Surrogate-model predictions

monoclinic HfO2 [P21/c], Si on Hf's site next to interstitial C by ML-HSE06 hybrid DFT -> binding energy (positive if bound) for Fermi level at the host's own trapped hole's level 1.71 eV
argutite (GeO₂), molybdenum replacing germanium neighboring aluminum replacing germanium by ML-estimated HSE06 hybrid DFT -> binding energy (positive if bound) for Al_{Ge}⁻ + Mo_{Ge}⁰ ⇌ (Al_{Ge}-Mo_{Ge})⁻ 0.09 eV
beta-Ga2O3 [C2/m], Ge on Ga's site next to Zn on Ga's site by ML-estimated HSE06 hybrid DFT -> binding energy (positive if bound) for Ge_{Ga}⁺ + Zn_{Ga}⁺ ⇌ (Ge_{Ga}-Zn_{Ga})²⁺ -0.19 eV
wurtzite AlN [P63mc], Ni on Al's site next to Sb on Al's site by surrogate HSE06 hybrid DFT -> binding energy (positive if bound) for Fermi level in the middle of the gap 1.06 eV
hexagonal BN, interstitial fluorine atom neighboring a nitrogen vacancy defect by estimated HSE06 hybrid DFT -> binding energy (positive if bound) for Vac_{N}⁰ + Fᵢ⁻ ⇌ (Vac_{N}-Fᵢ)⁻ 2.01 eV
β-Si₃N₄, lithium replacing silicon neighboring carbon replacing silicon by ML-estimated HSE06 hybrid DFT -> binding energy (positive if bound) for C_{Si}⁰ + Li_{Si}⁻ ⇌ (C_{Si}-Li_{Si})⁻ 1.35 eV
alpha-quartz SiO₂, nitrogen replacing oxygen neighboring barium replacing silicon by estimated HSE06 hybrid DFT -> binding energy (positive if bound) for Ba_{Si}⁺ + N_{O}⁺ ⇌ (Ba_{Si}-N_{O})²⁺ 3.81 eV
4H-SiC, silicon-on-carbon antisite defect neighboring magnesium replacing silicon by ML-estimated HSE06 hybrid DFT -> binding energy (positive if bound) for Mg_{Si}⁰ + Si_{C}⁰ ⇌ (Mg_{Si}-Si_{C})⁰ 1.42 eV
diamond cubic Si [Fd-3m], bromine–vacancy pair by ML-HSE06 hybrid DFT -> binding energy (positive if bound) for Br_{Si}⁺ + Vac_{Si}⁰ ⇌ (Br_{Si}-Vac_{Si})⁺ 3.24 eV
2H-MoS2 [P63/mmc], Ga on Mo's site next to Ta on Mo's site by estimated HSE06 hybrid DFT -> binding energy (positive if bound) for Ga_{Mo}⁰ + Ta_{Mo}⁻ + h⁺ ⇌ (Ga_{Mo}-Ta_{Mo})⁰ 0.21 eV
rutile SnO₂, zinc replacing tin neighboring sodium replacing tin by surrogate HSE06 hybrid DFT -> binding energy (positive if bound) for neutral pair from neutral constituents 1.76 eV
hexagonal La₂O₃, tellurium replacing oxygen neighboring arsenic replacing oxygen by estimated HSE06 hybrid DFT -> binding energy (positive if bound) for As_{O}⁵⁺ + Te_{O}²⁺ ⇌ (As_{O}-Te_{O})⁷⁺ 0.3 eV